monoclinic Y3Cu6AlIn2S12 in C2/m | ML-r2SCAN+U | estimated least direct gap 1.2 eV
monoclinic RaZr(PO4)2 in C2/m | ML-r2SCAN meta-GGA | estimated least direct gap 5.0 eV
orthorhombic Tl2CaPuO5 in Immm | ML-HSE06 hybrid DFT | estimated least direct gap 2.4 eV
monoclinic Ca6AsP2Cl3 in C2/m | ML-HSE06 hybrid DFT | estimated least direct gap 2.3 eV
orthorhombic Cu2BeGeS4 in Pmn21 | ML-HSE06 hybrid DFT | estimated least direct gap 1.9 eV
CoN3(PO4)6 in P1 | ML-HSE06 hybrid DFT | estimated least direct gap 2.3 eV
CsBiMgTe3 in P21/m | ML-r2SCAN+rVV10 | estimated least direct gap 1.8 eV
Ba2SrMgZn2C6O18 in P-1 | ML-HSE06 hybrid DFT | estimated least direct gap 6.6 eV
SrSi(VS4)2 in C2/m | ML-r2SCAN meta-GGA | estimated least direct gap 1.2 eV
triclinic Ag2NiSiSeS3 in P1 | ML-r2SCAN meta-GGA | estimated least direct gap 0.8 eV
cubic NaMgCoH6 in F-43m | ML-r2SCAN meta-GGA | estimated least direct gap 2.9 eV
monoclinic Y4Te3S4 in C2/m | ML-r2SCAN+rVV10 | estimated least direct gap 1.8 eV
cubic Zn2PbSe3 in F-43m | ML-HSE06 hybrid DFT | estimated least direct gap 1.9 eV
triclinic Al3H13Cl2Nb3OPt in P-1 | ML-HSE06 hybrid DFT | estimated least direct gap 1.2 eV
Ba2HgF6 in Cmce | ML-r2SCAN meta-GGA | estimated least direct gap 3.6 eV
monoclinic Sr2SbO2SF in P21/m | ML-r2SCAN+rVV10 | estimated least direct gap 3.1 eV
orthorhombic Ag2Ti2Te2F11 in Pnma | ML-HSE06 hybrid DFT | estimated least direct gap 1.0 eV
K6SeS2 in Immm | ML-r2SCAN meta-GGA | estimated least direct gap 2.6 eV
Cs3KZn2Br8 in P-3m1 | ML-HSE06 hybrid DFT | estimated least direct gap 5.1 eV
CsK2MgF5 in Immm | ML-HSE06 hybrid DFT | estimated least direct gap 8.3 eV
triclinic C5H13TlN2O9P2 in P-1 | ML-HSE06 hybrid DFT | estimated least direct gap 5.1 eV
triclinic Zr8H10N4O4Se in P-1 | ML-HSE06 hybrid DFT | estimated least direct gap 2.8 eV
FrCa2GaSnH4 in P21 | ML-r2SCAN meta-GGA | estimated least direct gap 1.2 eV
Nb2AgS3I5 in P213 | ML-r2SCAN meta-GGA | estimated least direct gap 1.5 eV
hexagonal BaZrN2 in P63/mmc | ML-r2SCAN+rVV10 | estimated least direct gap 1.0 eV
monoclinic Ba3Ac2UAs6 in C2/m | ML-HSE06 hybrid DFT | estimated least direct gap 1.2 eV
tetragonal Cd3TeS2 in P41 | ML-r2SCAN+rVV10 | estimated least direct gap 1.2 eV
monoclinic ScGaBr6 in C2/c | ML-r2SCAN+rVV10 | estimated least direct gap 3.1 eV
SrAgGaTe2Se in Cmcm | ML-HSE06 hybrid DFT | estimated least direct gap 1.0 eV
triclinic C14H18W2O in P-1 | ML-HSE06 hybrid DFT | estimated least direct gap 2.7 eV
rhombohedral LiPrTe2 in R-3m | ML-HSE06 hybrid DFT (remark: 4f levels left out) | estimated least direct gap 2.4 eV
hexagonal YZn3P3 in P63/mmc | ML-r2SCAN+rVV10 | estimated least direct gap 1.5 eV